Estimated by a model fitted to DFT

Calculations on Fm-3m aluminum(100) on top of P6_3/mmc zinc(0001) with estimated r²SCAN+rVV10 yield a work of separation per unit area of 1.37 J/m2.
With estimated r²SCAN+rVV10, we obtain for Pm-3m YbPd(111) on top of R-3 zinc hexafluorostannate (01-12) (remark: this method failed a lab check: work of separation) a work of separation per unit area of 3.3 J/m2.
Calculations on Pm-3m TbZn(110) on top of I-42d CaGeN2(110) with estimated r²SCAN+rVV10 (remark: this method failed a lab check: work of separation) yield a work of separation per unit area of 2.21 J/m2.
Calculations on Im-3m tantalum(111) on top of P-3m1 lanthanum oxide (0001) with estimated r²SCAN+rVV10 (remark: this method failed a lab check: work of separation) yield a work of separation per unit area of 2.06 J/m2.
Calculations on P6_3/mmc titanium(0001) on top of P-3m1 MgAl2C2(0001) with estimated r²SCAN+rVV10 (remark: this method failed a lab check: work of separation) yield a work of separation per unit area of 2.62 J/m2.
Calculations on Fd-3m LuRh2(110) on top of Ibam Ba2ZnSb2(011) with estimated r²SCAN+rVV10 (remark: this method failed a lab check: work of separation) yield a work of separation per unit area of 2.06 J/m2.
Calculations on Cmcm zirconium disilicide (001) on top of Fm-3m sodium iodide (100) with estimated r²SCAN+rVV10 (remark: this method failed a lab check: work of separation) yield a work of separation per unit area of 0.37 J/m2.
Calculations on I4/m Zr5Te4(110) on I4/mcm RbN3(101) with estimated r²SCAN+rVV10 (remark: this method failed a lab check: work of separation) yield a work of separation per unit area of 0.62 J/m2.
With estimated r²SCAN+rVV10, we obtain for Pnma beryllium aluminate (100) on top of P-4m2 Si3Ge(210) [diamond structure (310)] a work of separation per unit area of 1.89 J/m2.
With estimated r²SCAN+rVV10, we obtain for F-43m beryllium selenide (110) on top of Fm-3m lithium telluride (110) a work of separation per unit area of 0.32 J/m2.
Calculations on P6/mmm LaGa2(0001) on top of Pnma strontium hydride (100) with estimated r²SCAN+rVV10 (remark: this method failed a lab check: work of separation) yield a work of separation per unit area of 1.24 J/m2.
With estimated r²SCAN+rVV10, we obtain for P6/mmm YB2(10-11) on P63/mmc NbSe2(0001) a work of separation per unit area of 1.78 J/m2.
Calculations on P6_3/m Nb3Se4(10-10) on top of P6_3/m Nb3S4(10-10) with estimated r²SCAN+rVV10 yield a work of separation per unit area of 2.17 J/m2.
With estimated r²SCAN+rVV10, we obtain for R32 Ni3Se2(10-11) on Pm-3m LaCd(110) a work of separation per unit area of 1.95 J/m2.
With estimated r²SCAN+rVV10, we obtain for Cmcm Nb2B3(111) on Pnma NiSi(001) a work of separation per unit area of 3.31 J/m2.
Calculations on Fm-3m neodymium monotelluride (100) on top of Pbca hafnium oxide (010) with estimated r²SCAN+rVV10 (remark: this method failed a lab check: work of separation) yield a work of separation per unit area of 1.28 J/m2.
Calculations on Fd-3m YPt2(111) on Fm-3m ScB12(111) with estimated r²SCAN+rVV10 yield a work of separation per unit area of 4.8 J/m2.
Calculations on P3121 BaZnO2(10-12) on F-43m GaAs(110) with estimated r²SCAN+rVV10 yield a work of separation per unit area of 1.57 J/m2.
With estimated r²SCAN+rVV10, we obtain for Pm-3m TbHg(100) on top of P4/mmm NbIr(100) a work of separation per unit area of 3.77 J/m2.
Calculations on P4_2/mnm iridium oxide (100) on top of Pbcn dimolybdenum carbide (111) with estimated r²SCAN+rVV10 yield a work of separation per unit area of 4.24 J/m2.
Calculations on Pm-3n V3Sn(110) on Cmce Ga(111) with estimated r²SCAN+rVV10 yield a work of separation per unit area of 4.6 J/m2.
Calculations on P63/mmc BaAgSb(10-10) on R-3c GaF3(01-12) with estimated r²SCAN+rVV10 yield a work of separation per unit area of 0.71 J/m2.
Calculations on Pb(111) on LaPO4(001) (monazite structure) with estimated r²SCAN+rVV10 (remark: this method failed a lab check: a work of adhesion's change between two substrates) yield an interface separation energy of 0.4 J/m2.
With estimated r²SCAN+rVV10, we obtain for P63/mcm Ta5N6(0001) on Fm-3m CdF2(111) (remark: this method failed a lab check: work of separation) a work of separation per unit area of 2.55 J/m2.